1. SiSe glass (atomic ratio Si:Se = 36:64): ML-r2SCAN+rVV10 (remark: a learned potential made the glass) E$_{form}$ -0.4 eV per atom
2. non-crystalline FeZrB (atomic ratio Fe:Zr:B = 43:39:18): ML-DFT (r2SCAN) (remark: a learned potential made the glass) E$_{form}$ -0.1 eV per atom